A fitted model's guesses for real and hypothetical materials (not simulated directly)

| Compound | Method | Remark | Material density [g/cm3] |
|---|---|---|---|
| amorphous 63.6SiO$_{2}$-13.6Na$_{2}$O-22.7TiO$_{2}$ (mol%) | ML-r²SCAN+rVV10 | a learned potential made the glass | 2.56 |
| amorphous Sb$_{7}$Se$_{42}$In$_{51}$ | ML-r²SCAN+rVV10 | a learned potential made the glass | 6.01 |
| amorphous 94.7ZnO-5.3Al$_{2}$O$_{3}$ (mol%) | ML-r²SCAN+rVV10 | a learned potential made the glass | 5.22 |
| amorphous Si91Y7Mg2 oxynitride with 30% N | ML-r²SCAN+rVV10 | a learned potential made the glass | 2.77 |
| amorphous Hf40Te19Se41 | ML-r²SCAN+rVV10 | a learned potential made the glass | 8.78 |
| amorphous Zr50Zn24Hf15Nb11 oxide | ML-r²SCAN+rVV10 | a learned potential made the glass | 6.14 |
| amorphous Si$_{3}$S$_{52}$Zr$_{45}$ | ML-r²SCAN+rVV10 | a learned potential made the glass | 4.99 |
| amorphous Zr60Ba40 oxynitride with 22% N | ML-r²SCAN+rVV10 | a learned potential made the glass | 5.31 |
| amorphous Sb$_{27}$Ge$_{12}$Te$_{33}$S$_{28}$ | ML-r²SCAN+rVV10 | a learned potential made the glass | 4.89 |
| amorphous Al$_{0.52}$B$_{0.48}$O$_{0.475}$N$_{0.683}$ | ML-r²SCAN+rVV10 | a learned potential made the glass | 2.70 |
| amorphous Si$_{0.84}$Zr$_{0.16}$O$_{1.53}$N$_{0.313}$ | ML-r²SCAN+rVV10 | a learned potential made the glass | 2.83 |
| amorphous Si45Na31Fe24 oxynitride with 32% N | ML-r²SCAN+rVV10 | a learned potential made the glass | 3.09 |
| amorphous 77.3SiO$_{2}$-14.1Bi$_{2}$O$_{3}$-8.6Ga$_{2}$O$_{3}$ (mol%) | ML-r²SCAN+rVV10 | a learned potential made the glass | 4.13 |
| amorphous 51.2Ta$_{2}$O$_{5}$-42.5SiO$_{2}$-6.3Ga$_{2}$O$_{3}$ (mol%) | ML-r²SCAN+rVV10 | a learned potential made the glass | 5.90 |
| amorphous 52.2ZnO-24.2In$_{2}$O$_{3}$-23.6SnO$_{2}$ (mol%) | ML-r²SCAN+rVV10 | a learned potential made the glass | 6.42 |
| amorphous Al$_{33}$S$_{67}$ | ML-r²SCAN+rVV10 | a learned potential made the glass | 2.51 |
| amorphous 60.5TiO$_{2}$-31.4ZrO$_{2}$-8.1Ta$_{2}$O$_{5}$ (mol%) | ML-r²SCAN+rVV10 | a learned potential made the glass | 5.16 |
| amorphous Co66Si34 oxide | ML-r²SCAN+rVV10 | a learned potential made the glass | 4.00 |
| amorphous Si$_{54}$B$_{26}$Ni$_{20}$ | ML-DFT-r2SCAN | a learned potential made the glass | 4.52 |
| amorphous Si38Al36B26 oxynitride with 30% N | ML-r²SCAN+rVV10 | a learned potential made the glass | 2.62 |
| amorphous Si56Zr16Ge14Ti14 oxide | ML-r²SCAN+rVV10 | a learned potential made the glass | 3.02 |
| amorphous Al$_{0.42}$Zr$_{0.33}$Hf$_{0.25}$O$_{1.151}$N$_{0.426}$ | ML-r²SCAN+rVV10 | a learned potential made the glass | 5.92 |
| amorphous Sn$_{27}$Sb$_{10}$Se$_{63}$ | ML-r²SCAN+rVV10 | a learned potential made the glass | 5.22 |
| amorphous 58SiO$_{2}$-36ZrO$_{2}$-6GeO$_{2}$ (mol%) | ML-r²SCAN+rVV10 | a learned potential made the glass | 3.35 |
| melt-quenched amorphous Sr-Mg-Zr-O-N (cation ratio Sr:Mg:Zr = 71:19:10, N/(N+O) = 0.1) | ML-r²SCAN+rVV10 | a learned potential made the glass | 4.36 |
| amorphous 55Nb$_{2}$O$_{5}$-45BaO (mol%) | ML-r²SCAN+rVV10 | a learned potential made the glass | 4.73 |
| amorphous 71.8ZrO$_{2}$-28.2Bi$_{2}$O$_{3}$ (mol%) | ML-r²SCAN+rVV10 | a learned potential made the glass | 6.92 |
| amorphous Ge15Se62S23 | ML-r²SCAN+rVV10 | a learned potential made the glass | 3.70 |
| amorphous Hf$_{41}$Se$_{42}$Te$_{17}$ | ML-r²SCAN+rVV10 | a learned potential made the glass | 8.90 |
| amorphous Si$_{14}$Se$_{86}$ | ML-r²SCAN+rVV10 | a learned potential made the glass | 3.85 |
| amorphous Ta97Mg3 oxide | ML-r²SCAN+rVV10 | a learned potential made the glass | 7.45 |
| amorphous Au58La42 oxide | ML-r²SCAN+rVV10 | a learned potential made the glass | 7.71 |